Task: estimate the ML-r2SCAN result for neutral V_C in Mn5TcC6 [P-62m].
Answer: ΔM_tot per vacancy 0.587 μ_B

Q: What does ML-r2SCAN give for LaPtAuIn [F-43m]?
A: The mean vibrational frequency is 80 cm^-1.